hexagonal SrNaAs (P6₃/mmc, #194), Sr-on-Na antisite | ML-HSE06 hybrid DFT (remark: further charges may be stable) | (+/0) charge transition level above the VBM 1.51 eV
amorphous In–Ga–Ge–O (20.9 at.% In, 11.6 at.% Ga, 6.2 at.% Ge and 61.2 at.% O) | ML-r2SCAN+rVV10 (remark: a learned potential made the glass) | formation energy per atom -1.84 eV per atom
monoclinic C₈H₆BrN₃S (P2₁, #4) | ML-r2SCAN meta-GGA | predicted band gap 2.83 eV
junction between In₀.₆₂₅Al₀.₁₈₇₅Ga₀.₁₈₇₅As and AlSb on a (001) In₀.₈₂Al₀.₁₈As substrate | ML-HSE06+SOC (remark: this method failed a lab check) | band offset VBM(first layer) − VBM(second layer) -0.37 eV